Surrogate-model predictions

- L12 ScRh$_{3}$ (110) on top of monoclinic strontium pyroborate (001): ML-estimated r²SCAN+rVV10 (remark: this method failed a lab check: work of separation) work of separation (WoS) 1.64 J m⁻²
- hexagonal titanium (10-10) on top of cubic ZrRu (100): ML-estimated r²SCAN+rVV10 work of separation (WoS) 5.62 J m⁻²
- interface between osmium (0001) and potassium tantalate (110) (cubic perovskite type): ML-estimated r²SCAN+rVV10 (remark: this method failed a lab check: a work of adhesion's change between two substrates) interfacial cleavage energy 1 J m⁻²
- cubic zirconium nitride (100) on top of cubic Ta$_{3}$Al$_{2}$C (100): ML-estimated r²SCAN+rVV10 work of separation (WoS) 3.51 J m⁻²
- cubic ZrRu (110) on top of tetragonal Ta$_{2}$Se (001): ML-estimated r²SCAN+rVV10 work of separation (WoS) 1.6 J m⁻²
- fluorite-type PtIn$_{2}$ (111) on top of cubic LaMg (110): ML-estimated r²SCAN+rVV10 work of separation (WoS) 2.13 J m⁻²
- orthorhombic ruthenium diboride (100) on top of MAX-phase Ti$_{2}$AlN (0001): ML-estimated r²SCAN+rVV10 work of separation (WoS) 5.46 J m⁻²
- cubic V$_{3}$Sb (100) on top of rhombohedral sodium lutetium sulfide (10-14): ML-estimated r²SCAN+rVV10 (remark: this method failed a lab check: work of separation) work of separation (WoS) 1.16 J m⁻²
- P63/mmc Ti2GaC(0001) on P4/mmm TaRu(110): ML-estimated r²SCAN+rVV10 work of separation (WoS) 5.16 J m⁻²
- cubic titanium carbide (100) on top of CrB-type nickel monoboride (010): ML-estimated r²SCAN+rVV10 work of separation (WoS) 3.53 J m⁻²
- hexagonal YGa$_{2}$ (0001) on top of orthorhombic BaCu$_{2}$Se$_{2}$ (100): ML-estimated r²SCAN+rVV10 (remark: this method failed a lab check: work of separation) work of separation (WoS) 2.67 J m⁻²
- P42/mnm ZnF2(100) on I4mm BaSrTi2O6(100) [perovskite (110)]: ML-estimated r²SCAN+rVV10 work of separation (WoS) 1.68 J m⁻²
- interface between lithium (110) and alumina (01−12) (corundum structure): ML-estimated r²SCAN+rVV10 (remark: this method failed a lab check: a work of adhesion's change between two substrates) interfacial cleavage energy 1.22 J m⁻²
- orthorhombic Ba$_{5}$Sb$_{4}$ (100) on top of orthorhombic barium chloride (100): ML-estimated r²SCAN+rVV10 work of separation (WoS) 0.79 J m⁻²
- C2/m TaSb2(10-1) on Pm-3m HoMg(100): ML-estimated r²SCAN+rVV10 work of separation (WoS) 2.48 J m⁻²
- Pm-3m ThRh3(110) on Fm-3m VN(100): ML-estimated r²SCAN+rVV10 work of separation (WoS) 3.02 J m⁻²